Estimated by a model fitted to DFT

{"formula": "Fm-3m ThN(100) on Fm-3m LuS(100)", "xc": "surrogate r²SCAN+rVV10", "ideal work of separation (W_sep) [J/m^2]": 2.32}
{"formula": "Pm-3m PrCd(100) on Im-3m Ir3Ge7(100)", "xc": "surrogate r²SCAN+rVV10", "ideal work of separation (W_sep) [J/m^2]": 3.03}